{"formula": "rhombohedral LaAgSeS", "sg": "R-3m, no. 166", "xc": "ML-r2SCAN shifted to the HSE06 gap", "optical anisotropy Δn (589 nm)": 0.05}
{"formula": "TlAlCl6", "sg": "P21212", "xc": "ML-r2SCAN+rVV10 shifted to the HSE06 gap", "optical anisotropy Δn (589 nm)": 0.05}
{"formula": "Na2Zn5P4", "sg": "Cmce", "xc": "ML-r2SCAN shifted to the HSE06 gap", "optical anisotropy Δn (589 nm)": 0.14}
{"formula": "Rb4VBr6F", "sg": "I-4m2", "xc": "ML-r2SCAN+U shifted to the HSE06 gap", "optical anisotropy Δn (589 nm)": 0.018}
{"formula": "orthorhombic Cs2MnBr2F2", "sg": "Pmm2, no. 25", "xc": "ML-r2SCAN+rVV10 shifted to the HSE06 gap", "optical anisotropy Δn (589 nm)": 0.05}
{"formula": "Rb2TlCd2F7", "sg": "I4/mmm", "xc": "ML-r2SCAN shifted to the HSE06 gap", "optical anisotropy Δn (589 nm)": 0.003}
{"formula": "monoclinic Li2PtF6", "sg": "C2/m, no. 12", "xc": "ML-r2SCAN shifted to the HSE06 gap", "optical anisotropy Δn (589 nm)": 0.06}
{"formula": "monoclinic Rb2Sr2Te2S", "sg": "C2/m, no. 12", "xc": "ML-r2SCAN+rVV10 shifted to the HSE06 gap", "optical anisotropy Δn (589 nm)": 0.06}
{"formula": "orthorhombic BiMg2SbO6", "sg": "Pnma, no. 62", "xc": "ML-r2SCAN shifted to the HSE06 gap", "optical anisotropy Δn (589 nm)": 0.06}
{"formula": "IrF2Cl", "sg": "C2/m", "xc": "ML-r2SCAN+rVV10 shifted to the HSE06 gap", "optical anisotropy Δn (589 nm)": 0.24}
{"formula": "monoclinic Ca2SbAl2Si3O13", "sg": "P21/m, no. 11", "xc": "ML-r2SCAN+U shifted to the HSE06 gap", "optical anisotropy Δn (589 nm)": 0.13}
{"formula": "rhombohedral CaSnO3", "sg": "R-3c, no. 167", "xc": "ML-r2SCAN shifted to the HSE06 gap", "optical anisotropy Δn (589 nm)": 0.03}
{"formula": "orthorhombic Sb2O2(SeO3)", "sg": "Aem2, no. 39", "xc": "ML-r2SCAN+rVV10 shifted to the HSE06 gap", "optical anisotropy Δn (589 nm)": 0.12}
{"formula": "triclinic Cs6CeTl2I4Br9", "sg": "P-1, no. 2", "xc": "ML-r2SCAN+rVV10 shifted to the HSE06 gap", "optical anisotropy Δn (589 nm)": 0.04}
{"formula": "monoclinic Rb3Pr3Mg5Cd14Te41", "sg": "Pm, no. 6", "xc": "ML-r2SCAN+rVV10 shifted to the HSE06 gap", "optical anisotropy Δn (589 nm)": 0.7}
{"formula": "orthorhombic KInBr4", "sg": "Pnna, no. 52", "xc": "ML-r2SCAN+rVV10 shifted to the HSE06 gap", "optical anisotropy Δn (589 nm)": 0.019}
{"formula": "tetragonal Hf4Ni4Ga2SbAs", "sg": "I-42m, no. 121", "xc": "ML-r2SCAN shifted to the HSE06 gap", "optical anisotropy Δn (589 nm)": 0.19}
{"formula": "orthorhombic TlPdF3", "sg": "Ibam, no. 72", "xc": "ML-r2SCAN+rVV10 shifted to the HSE06 gap", "optical anisotropy Δn (589 nm)": 0.10}
{"formula": "monoclinic Na2CN2", "sg": "C2/m, no. 12", "xc": "ML-r2SCAN shifted to the HSE06 gap", "optical anisotropy Δn (589 nm)": 0.5}
{"formula": "trigonal SrCa2(OH)F5", "sg": "P3m1, no. 156", "xc": "ML-r2SCAN shifted to the HSE06 gap", "optical anisotropy Δn (589 nm)": 0.014}
{"formula": "monoclinic C17H21ClO", "sg": "P21, no. 4", "xc": "ML-r2SCAN+rVV10 shifted to the HSE06 gap", "optical anisotropy Δn (589 nm)": 0.16}
{"formula": "Y3VO7", "sg": "Pmn21", "xc": "ML-r2SCAN+U shifted to the HSE06 gap", "optical anisotropy Δn (589 nm)": 0.05}
{"formula": "orthorhombic La2GeVN5", "sg": "Cmc21, no. 36", "xc": "ML-r2SCAN shifted to the HSE06 gap", "optical anisotropy Δn (589 nm)": 0.3}
{"formula": "InTi3Sb2(PO4)6", "sg": "R3", "xc": "ML-r2SCAN+U shifted to the HSE06 gap", "optical anisotropy Δn (589 nm)": 0.17}